ML-HSE06 gives a-Se-Sb-Si-Ga (25 at.% Sb, 15 at.% Si and 4 at.% Ga, balance Se) (remark: a learned potential made the glass) an estimated gap without tail states of 2.12 eV.
ML-HSE06 predicts that a-Se-As-Sb-Te (31 at.% As, 17 at.% Sb and 9 at.% Te, balance Se) (remark: a learned potential made the glass) has an estimated gap without tail states of 1.84 eV.
ML-HSE06 predicts that amorphous Si85Sc15 oxide (remark: a learned potential made the glass) has an estimated gap with tail states of 5.90 eV.
ML-HSE06 gives amorphous Sr60As26Al14 oxide (remark: a learned potential made the glass) an estimated gap with tail states of 4.58 eV.